Surrogate-model predictions

| Formula | Space group | Case | Functional | Remark | Result |
|---|---|---|---|---|---|
| HfZrO4 | Pc | La on Hf's site next to Te on O's site, an ordered alloy | ML-estimated HSE06 | shallow levels aren't counted | position of the +1/-1 level above the VBM 2.23 eV |
| α-Al2O3 | R-3c | Be_Al-V_O complex | ML-predicted HSE06 | shallow levels aren't counted | thermodynamic +2/+1 level above the valence band 0.41 eV |
| α-quartz GeO2 | P3121 | Ti on Ge's site next to Zn on Ge's site | ML-estimated HSE06 | shallow levels aren't counted | transition level above valence band (+1/0) 0.75 eV |
| monoclinic ZrO2 | - | N interstitial paired with the Sr-on-Zr substitution at nearest-neighbour distance | surrogate HSE06 | shallow levels aren't counted | thermodynamic charge transition level (+1/0) from the valence band 1.39 eV |
| 4H-SiC | - | Ag occupying one Si site immediately neighbouring Cr substituting for C | estimated HSE06 | shallow levels aren't counted | 0/-1 level, VBM-referenced 1.54 eV |
| polar orthorhombic HfO2 | - | extra Ni atom between lattice sites and Be occupying one Hf site on neighbouring sites | surrogate HSE06 | shallow levels aren't counted | thermodynamic -2/-4 level above the valence band 5.81 eV |
| InGaZnO4 | P2/m | one Sb atom in place of a host Zn atom in the first coordination shell of a single Si atom replacing Zn, an ordered alloy | ML-predicted HSE06 | shallow levels aren't counted | thermodynamic +2/+1 level above the valence band 2.93 eV |
| zinc-blende SiGe | F-43m | complex of substitutional silver on the silicon sublattice and carbon at a silicon site, an ordered alloy | ML-estimated HSE06 | shallow levels aren't counted | 0/-1 ionization level above the VBM 0.4 eV |
| wurtzite AlN | - | nearest-neighbour configuration of Fe substituting for Al and the Li-on-Al substitution | estimated HSE06 | shallow levels aren't counted | 0/-1 ionization level above the VBM 1.14 eV |
| beta-Si3N4 | - | Ge_Si-Y_Si pair | ML-predicted HSE06 | shallow levels aren't counted | ε(-1/-3) referenced to the valence band edge 5.01 eV |
| wurtzite GaN | - | Cl_i-Cu_i pair | estimated HSE06 | shallow levels aren't counted | position of the +1/0 level above the VBM 2.13 eV |
| 2H-WSe2 | - | W vacancy beside Hf in place of one W atom | surrogate HSE06 | shallow levels aren't counted | (-1/-2) level measured from the valence band maximum 0.72 eV |
| zincite (ZnO) | - | C on O's site next to Cl on O's site | surrogate HSE06 | shallow levels aren't counted | +3/+1 ionization level above the VBM 0.36 eV |
| silicon | - | complex of copper at a silicon site and nitrogen on the silicon site | ML-HSE06 | shallow levels aren't counted | ε(+1/0) − E_V 0.02 eV |
| monoclinic Ga2O3 | - | Re_Ga-Cl_i pair | ML-HSE06 | shallow levels aren't counted | transition level for +3/+2 relative to the VBM 1.92 eV |
| rock-salt MgO | - | C on the O sublattice as a nearest neighbour of the O vacancy | ML-HSE06 | shallow levels aren't counted | thermodynamic -1/-2 level above the valence band 4.79 eV |
| bulk 2H-MoS2 | - | substitutional F on the S site and a single I atom replacing S on neighbouring sites | estimated HSE06 | shallow levels aren't counted | +2/+1 level, VBM-referenced 0.14 eV |
| wurtzite BeO | P63mc | one Y atom in place of a host Be atom and an extra Cl atom between lattice sites side by side | estimated HSE06 | shallow levels aren't counted | transition level above valence band (-2/-4) 9.43 eV |
| rutile TiO2 | - | first-neighbour pair formed by Ca on the Ti sublattice and the Sr-on-Ti substitution | ML-HSE06 | shallow levels aren't counted | transition level for 0/-2 relative to the VBM 0.69 eV |
| cubic InP | F-43m | O_P-Ni_i complex | estimated HSE06 | shallow levels aren't counted | transition level above valence band (+1/0) 1.14 eV |